Properties predicted by machine learning for real and hypothetical materials (not first-principles results)

Compound & Space group & Case & Theory & Remark & Result \\
\hline
tetragonal InAgTe$_2$ (001) & P-42$_1$m & - & ML-DFT-r2SCAN & - & ionization energy 5.35 eV \\
cubic Cd$_3$MnS$_4$ & P-43m & - & ML-DFT-r2SCAN & - & hole mass 1.42 m_e \\
rhombohedral BaSr$_2$Ca$_6$C$_8$O$_{26}$ & R32 & - & ML-DFT-HSE06 & - & electronic permittivity 2.58 \\
tetragonal Pr$_2$Mn$_3$Si$_3$PPt (110) & I4/mmm & - & ML-DFT-r2SCAN & - & work function 3.78 eV \\
CoF$_2$(101) [P4$_2$/mnm]/Bi$_4$Si$_3$O$_{12}$(100) [I-43d], fit 2 & - & - & ML-r2SCAN+rVV10 with HSE06 band edges & - & valence offset (film less substrate) 0.40 eV \\
rhombohedral CaCdPt$_2$Se$_2$S$_2$ & R3m & point defect F$_{Se}$ & ML-DFT-HSE06 & further charges may be stable & transition level above valence band (+1/0) 0.82 eV \\
tetragonal Sc$_{15}$Ga$_8$Co$_3$Au$_7$ & P-4m2 & - & ML-DFT-r2SCAN & - & plasma frequency 2.04 eV \\
La3Zr2In6Si2Sn2O30 & P-1 & - & ML-PBEsol+U & - & electronic permittivity 5.22 \\